Values estimated by a neural network (not simulated directly):

MgAg4Ga (P4/mmm)
functional: ML-r2SCAN meta-GGA
estimated band gap Eg: 0.00 eV

Mg4Sc2Ga (R-3m)
functional: ML-r2SCAN meta-GGA
ΔHf: -0.15 eV/atom

InAs/Ga0.625Al0.375As heterojunction grown on GaAs(001)
functional: ML-HSE06 + SOC
remark: this method failed a lab check
valence-band edge of InAs above that of Al0.375Ga0.625As: 0.55 eV

amorphous B0.5Al0.2Zr0.17In0.13O1.585
functional: ML-r2SCAN+rVV10
remark: a learned potential made the glass
Young's modulus: 87 GPa

Ba3ScN3 (Pnma), H interstitial defect (H_i), in the growth regime where the defect forms most readily
functional: ML-r2SCAN with HSE06 band edges
remark: further charges may be stable
formation energy with the Fermi level at midgap: 0.06 eV

Bi7V8WO32 (P1), (-122)-oriented surface
functional: ML-r2SCAN meta-GGA
ionization potential (IP): 4.97 eV

tungsten (W) (Pm-3n), dilute Hf impurity
functional: ML-r2SCAN meta-GGA
E_sol relative to the pure solute element: 0.24 eV

amorphous AlSiBOxNy (Al:Si:B = 54:37:9, O:N = 88:12)
functional: ML-r2SCAN with HSE06's shift
remark: a learned potential made the glass; this method failed a lab check
estimated optical gap E_opt from Tauc extrapolation: 5.84 eV

amorphous Bi0.35Zr0.35Al0.2Y0.1O1.675
functional: ML-r2SCAN+rVV10
remark: a learned potential made the glass
formation energy E_f: -2.82 eV/atom

crystalline MoScN2 on amorphous SiO2
functional: ML-r2SCAN meta-GGA
remark: a learned potential made the glass
unrelaxed W_sep: 1.02 J m-2

Zn (Fm-3m), dilute As solute
functional: ML-r2SCAN meta-GGA
E_sol relative to the pure solute element: 0.72 eV

BaAg3Sb (P4/nmm), (100)-oriented surface
functional: ML-r2SCAN meta-GGA
surface energy per unit area: 0.60 J m-2